These calculated values have been blurred a little, so none is exact.

Modelling TiPt8 on Ga2AsSb (001) (remark: this method failed its lab check) with approximate r²SCAN with HSE06 band edges, one finds that the n-type Schottky barrier height is about -0.8 eV.
For Sn (100)/YAlO3 (100), the n-type Schottky barrier height at the approximate r²SCAN+rVV10 with HSE06 band edges level of theory is 3.05 eV.
Our approximate r²SCAN+rVV10 with HSE06 band edges estimate of the n-type Schottky barrier height for the Pt3Sn (111)/1L ZrSe3 junction (remark: the sheet didn't stay whole; this method failed a lab check: a barrier's change between two contacts, against spectra) is about 0.34 eV.
What does approximate r²SCAN with HSE06 band edges give for the n-type Schottky barrier height of TaPt2 on α-Ga2O3 (0001) (remark: this method failed its lab check)? 0.8 eV.
Entry for TiH2 on GaN (10-10) (remark: this method failed its lab check): approximate r²SCAN with HSE06 band edges n-type Schottky barrier height = about 0.67 eV.
The approximate r²SCAN with HSE06 band edges result for the n-type Schottky barrier height of YAs on Si(001) (remark: this method failed its lab check) is 0.11 eV.
At the approximate r²SCAN+rVV10 with HSE06 band edges level, the n-type Schottky barrier height for a cubic Ca (111) contact to rhombohedral LiRhO2 (0001) (remark: this method failed a lab check: a barrier's change between two metals on one substrate) is about 1.0 eV.
Going by approximate r²SCAN with hybrid band edges, the electron injection barrier for amorphous Nb0.8Ta0.2O2.5 on 4H-SiC (remark: a learned potential made the glass; this method failed a lab check: barrier for electrons) should be about -0.02 eV.
Our approximate r²SCAN with HSE06 band edges estimate of the n-type Schottky barrier height for RhPb2 on GaN (0001) (remark: this method failed its lab check) is about 0.75 eV.
With the approximate r²SCAN with HSE06 band edges functional, the n-type Schottky barrier height for Cr on Ga2AsP(001) (remark: this method failed a lab check: a barrier's change between two contacts on one III–V crystal; this method failed a lab check: a barrier's change between two nitrides or other such compounds on Si or Ge) works out to 1.30 eV.
Approximate r²SCAN with HSE06 band edges puts the n-type Schottky barrier height for MgAu on BAs (001) (remark: this method failed its lab check) at 1.24 eV.
The table lists the approximate r²SCAN+rVV10 with HSE06 band edges n-type Schottky barrier height for Rh(111) on Sc2O3(110) (bixbyite structure) as 2.98 eV.
The short answer is that the approximate r²SCAN with HSE06 band edges n-type Schottky barrier height for Ru2B3 on CdZnTe2 (110) (remark: this method failed its lab check) is about 0.41 eV.
Within the approximate r²SCAN with HSE06 band edges approximation, the n-type Schottky barrier height for CuSe2 on Ge (100) (remark: this method failed its lab check) takes the value 0.12 eV.
Based on approximate r²SCAN+rVV10 with HSE06 band edges, the n-type Schottky barrier height for a cubic Au (111) contact to tetragonal AgGaSe2 (103) (remark: this method failed a lab check: a barrier's change between two metals on one substrate) is estimated at about 1.01 eV.
If you need the electron injection barrier for amorphous Al0.8Ba0.2O1.4 on a 4H-SiC substrate (remark: a learned potential made the glass; this method failed a lab check: barrier for electrons), approximate r²SCAN with hybrid band edges gives about 1.05 eV.
The short answer is that the approximate r²SCAN with HSE06 band edges n-type Schottky barrier height for NbSn2 on Ge (110) (remark: this method failed its lab check) is about 0.07 eV.
Within approximate r²SCAN+rVV10 with HSE06 band edges, the n-type Schottky barrier height for RuAl (110)/KCl (001) comes to 2.3 eV.
